A fitted model's guesses for known or invented materials (not calculations):

ML-r2SCAN+U run on Ba4CaU3O12 (barium calcium uranium oxide) (space group C2/m, monoclinic), at 300 K finished: phonon thermal conductivity of the isotopically pure crystal = 1.93 W/m-K
ML-DFT-r2SCAN run on HgBe3Se4 (space group P-43m) finished: isotopically pure average lattice thermal conductivity at 300 K (r2SCAN, BTE) = 7.2 W/m-K
ML-r2SCAN+U run on Fr5Mn5Cl6F9 (space group Pm-3m), at 300 K finished: phonon thermal conductivity of the isotopically pure crystal = 1.19 W/m-K
ML-DFT-r2SCAN run on TbMoO4Br (space group P-1, triclinic), at 300 K finished: phonon thermal conductivity of the isotopically pure crystal = 1.37 W/m-K
ML-r2SCAN+rVV10 run on WSeS (space group Cm, monoclinic), at 300 K finished: phonon thermal conductivity of the isotopically pure crystal = 53 W/m-K
ML-DFT-r2SCAN run on LaPtTaO6 (lanthanum platinum tantalum oxide) (space group P312, trigonal), temperature: 300 finished: isotopically pure average lattice thermal conductivity at 300 K (r2SCAN, BTE) = 4.7 W/m-K
ML-DFT-r2SCAN run on Dy2(CN2)3 (space group R-3c, rhombohedral) finished: isotopically pure average lattice thermal conductivity at 300 K (r2SCAN, BTE) = 2.56 W/m-K
ML-r2SCAN+rVV10 run on Rb4PrGdBr5Cl5 (space group Pnma, orthorhombic), at 300 K finished: phonon thermal conductivity of the isotopically pure crystal = 0.41 W/m-K
ML-DFT-r2SCAN run on Ca5MgS6 (calcium magnesium sulfide) (space group C2/m, monoclinic), temperature: 300 finished: isotopically pure average lattice thermal conductivity at 300 K (r2SCAN, BTE) = 8.2 W/m-K
ML-r2SCAN+U run on Cu2CdO4 (copper cadmium oxide) (space group P2/c, monoclinic), at 300 K finished: phonon thermal conductivity of the isotopically pure crystal = 9.6 W/m-K
ML-DFT-r2SCAN run on BaZn2BeO4 (space group I-42m) finished: isotopically pure average lattice thermal conductivity at 300 K (r2SCAN, BTE) = 5.5 W/m-K
ML-DFT-r2SCAN run on ZnGa2Se4 (zinc gallium selenide) (space group P-42m, tetragonal), at 300 K finished: phonon thermal conductivity of the isotopically pure crystal = 10.4 W/m-K
ML-DFT-r2SCAN run on WAs6O12 (space group Cmcm, orthorhombic), at 300 K finished: phonon thermal conductivity of the isotopically pure crystal = 1.38 W/m-K
ML-r2SCAN+rVV10 run on ZnIn2SeSO2 (space group Pmn21, orthorhombic), at 300 K finished: phonon thermal conductivity of the isotopically pure crystal = 6.5 W/m-K
ML-r2SCAN+rVV10 run on olivine-type Mg2GeS4, at 300 K finished: phonon thermal conductivity of the isotopically pure crystal = 4.6 W/m-K
ML-DFT-r2SCAN run on ScBiO3 (space group Pnma), at 300 K finished: phonon thermal conductivity of the isotopically pure crystal = 3.6 W/m-K